Surrogate-model predictions

compound, symmetry, case, method, remark, result
"zircon, ZrSiO4", -, Sn_Zr substitution paired with a missing Zr atom, ML-estimated HSE06, shallow levels aren't counted, -2/-4 thermodynamic level below the CBM 4.38 eV
rutile TiO2, -, Sc at a Ti site beside Na in place of one Ti atom, ML-estimated HSE06, shallow levels aren't counted, CBM-referenced depth of ε(-1/-2) 2.81 eV
zinc-blende GaAs, F-43m, nearest-neighbour pair of the Fe_i defect and F at a site normally held by As, surrogate HSE06, shallow levels aren't counted, ε(-1/-2) measured down from the conduction band edge 0.09 eV
bixbyite In2O3, -, single W atom replacing In adjacent to substitutional Ta on the In site, ML-predicted HSE06, shallow levels aren't counted, charge transition level (+4/+3) below the conduction band minimum 0.29 eV
4H-SiC, -, complex of silver on the silicon site and aluminum on the silicon site, surrogate HSE06, shallow levels aren't counted, transition level below conduction band (-1/-2) 1.82 eV
cubic Y2O3, Ia-3, Se-on-O substitution as a nearest neighbour of As on the Y sublattice, estimated HSE06, shallow levels aren't counted, transition level below conduction band (-3/-4) 0.23 eV
alpha-quartz GeO2, P3121, F_O-S_O complex, ML-HSE06, shallow levels aren't counted, energy of the +1/-1 transition below the conduction band bottom 1.31 eV
β-Ga2O3, C2/m, Li_Ga-V_Ga pair, ML-estimated HSE06, shallow levels aren't counted, transition level below conduction band (-3/-4) 1.55 eV
MgO, Fm-3m, La_Mg-H_i complex, ML-HSE06, shallow levels aren't counted, E_C − ε(+2/0) 2.34 eV
antiferrodistortive SrTiO3, -, Cu on Ti's site next to Nb on Ti's site, ML-estimated HSE06, shallow levels aren't counted, distance of the 0/-1 level below the conduction band 2.03 eV
wurtzite GaN, P63mc, 1NN complex of the Cl-on-N substitution with P occupying one Ga site, ML-predicted HSE06, shallow levels aren't counted, transition level below conduction band (+4/+2) 1.77 eV
monoclinic ZrO2, -, substitutional S on the O site immediately neighbouring a single Na atom replacing Zr, ML-predicted HSE06, shallow levels aren't counted, +1/-1 thermodynamic level below the CBM 2.93 eV
CaF2, Fm-3m, Sc occupying one Ca site next to a single N interstitial, ML-predicted HSE06, shallow levels aren't counted, -1/-2 thermodynamic level below the CBM 0.29 eV
monoclinic HfO2, -, nearest-neighbor pair of interstitial cobalt and zirconium at a hafnium site, surrogate HSE06, shallow levels aren't counted, +1/0 level below the conduction band minimum 1.64 eV
wurtzite BeO, P63mc, substitutional Te on the O site next to substitutional Si on the O site, ML-HSE06, shallow levels aren't counted, energy of the 0/-1 transition below the conduction band bottom 4.27 eV
HfSiO4, I41/amd, nearest-neighbor pair of substitutional Mg on the Hf sublattice and F at an O site, surrogate HSE06, shallow levels aren't counted, +1/-1 transition level relative to the CBM (downward) 6.6 eV
wurtzite AlN, -, Ge_Al-Na_i pair, surrogate HSE06, shallow levels aren't counted, 0/-1 thermodynamic level below the CBM 0.18 eV
zinc-blende ZnTe, -, complex of Sr replacing a Zn atom and Ti at a Zn site, surrogate HSE06, shallow levels aren't counted, transition level below conduction band (+1/0) 1.42 eV
quartz (SiO2), P3221, C on O's site next to a vacancy of Si, estimated HSE06, shallow levels aren't counted, distance of the -2/-3 level below the conduction band 0.96 eV
rutile SnO2, P42/mnm, C_O-Zn_Sn pair, ML-estimated HSE06, shallow levels aren't counted, ε(+2/0) measured down from the conduction band edge 0.36 eV
α-Al2O3, R-3c, arsenic atom occupying an aluminum site next to nitrogen in place of one oxygen atom, surrogate HSE06, shallow levels aren't counted, distance of the -1/-3 level below the conduction band 1.4 eV
zinc-blende InP, -, nearest-neighbor pair of substitutional oxygen on the phosphorus sublattice and boron in place of one indium atom, ML-HSE06, shallow levels aren't counted, E_C − ε(0/-1) 0.06 eV
InGaZnO4, P2/m, "As_Zn-Mg_Zn pair, an ordered alloy", ML-predicted HSE06, shallow levels aren't counted, E_C − ε(+3/+2) 1.29 eV
rhombohedral perovskite LaAlO3, -, Ti on La's site next to W on La's site, ML-estimated HSE06, shallow levels aren't counted, transition level below conduction band (-2/-3) 0.16 eV
2H-WS2, -, first-neighbour pair formed by Cu at an interstitial site and an extra H atom between lattice sites, ML-predicted HSE06, shallow levels aren't counted, transition level below conduction band (+2/0) 1.25 eV